Surrogate-model predictions

Compound, Method, Remark, Work of separation [J/m²]
film of cubic RuSi(100) on cubic ThO2(111), ML-r²SCAN+rVV10, -, 1.4
film of orthorhombic BaAg2(011) on TaN(10-11) (P-6m2), ML-r²SCAN+rVV10, -, 1.81
Fd-3m Bi2Ru2O7(111) on P21/m Pt6Si5(001), ML-r²SCAN+rVV10, -, 2.97
Pnma NiGe(101) on Pm-3m MgAu(111), ML-r²SCAN+rVV10, -, 2.09
film of TiSi2(021) (Cmcm) on cubic BeTe(110), ML-r²SCAN+rVV10, this method failed a lab check: work of separation, 0.67
film of orthorhombic CaAg(001) on tetragonal Ti5Te4(110), ML-r²SCAN+rVV10, -, 1.01
film of cubic Li(110) on hexagonal NbB2(10-11), ML-r²SCAN+rVV10, -, 2.21
Ti(0001) on WO3(001) (monoclinic tungsten trioxide structure), ML-r²SCAN+rVV10, this method failed a lab check: a work of adhesion's change between two substrates, 3.78
film of cubic CaTe(100) on trigonal SnS2(0001), ML-r²SCAN+rVV10, -, 0.32
film of cubic Yb(100) on tetragonal WSi2(110), ML-r²SCAN+rVV10, -, 2.62
film of cubic Al(100) on orthorhombic CoGe2(111), ML-r²SCAN+rVV10, -, 2.13
P-3m1 Co2AlSi2(01-11) on I4/mmm Ba2ZrO4(001), ML-r²SCAN+rVV10, this method failed a lab check: work of separation, 1.06
La(111) on MgGa2O4(001) (spinel structure), ML-r²SCAN+rVV10, this method failed a lab check: a work of adhesion's change between two substrates, 1.31
film of cubic BaNbO3(111) on orthorhombic BaPdS2(010), ML-r²SCAN+rVV10, this method failed a lab check: work of separation, 1.89
Ir(001) on ZrSi(210) (FeB structure), ML-r²SCAN+rVV10, "this method has passed no lab check, and failed one on pairs that react", 5.15
film of orthorhombic Pt2Ge3(100) on cubic TbAs(100), ML-r²SCAN+rVV10, -, 1.73
P42/mnm CrO2(101) on Pm-3m SmRh(110), ML-r²SCAN+rVV10, -, 3.28
Pnma MoGe2(100) on P63/m Nb3Se4(11-20), ML-r²SCAN+rVV10, -, 1.53
film of cubic ScPt(111) on rhombohedral CaMgC2O6(10-14), ML-r²SCAN+rVV10, this method failed a lab check: work of separation, 1.28
film of cubic PdSb2(110) on cubic Al(110), ML-r²SCAN+rVV10, -, 1.88
film of tetragonal Zr3Te(100) on cubic Al(100), ML-r²SCAN+rVV10, -, 2.65
film of cubic Au(100) on cubic Ni3Ge(111), ML-r²SCAN+rVV10, -, 2.97
film of monoclinic ZrTe3(001) on cubic Nb3Sn(100), ML-r²SCAN+rVV10, -, 2.03
Fm-3m Th(100) on Cmcm SrSn(010), ML-r²SCAN+rVV10, -, 1.05